Values estimated by a neural network (not calculations)

With ML-r²SCAN+rVV10, we obtain for orthorhombic Pd<sub>3</sub>Hg<sub>5</sub>S in Pbca a net magnetization of 0.000 μB per atom. Calculations on orthorhombic Mn<sub>2</sub>GeO<sub>6</sub> in Cmmm with ML-r²SCAN+rVV10 yield a net magnetization of 0.000 μB per atom.